Please note that all values here are machine-learned estimates of the indicated method's results, not actual calculations or measurements. Some random noise has been added.

Result for zirconium at an interstitial site added to a complex of one vacancy and four B on adjoining lattice sites in diamond cubic elemental silicon (Fd-3m) (remark: all defects neutral), ML-predicted HSE06 level, interstitial trapping energy: about 4.31 eV.
What does ML-predicted HSE06 give for the binding energy (separated minus paired, all defects neutral) of the nearest-neighbour pair of the tantalum adatom and the zinc-on-Mo substitution in 1L MoSe2? 2.59 eV.
In this work, the dopant segregation energy (positive if the dopant prefers the semiconductor interior to every interface site) for the SrSi/Si(110) heterointerface hosting an extra copper atom between lattice sites (remark: an idealized interface) at the ML-predicted r²SCAN level is about -1.5 eV.
According to ML-predicted r²SCAN, the impurity-modified work of separation for TiN(001) in contact with Mo-ended Mo3Si(110) across an interface containing 5.0 atoms of fluorine per square nanometre (remark: not checked against measurements) equals 0.95 J/m^2.
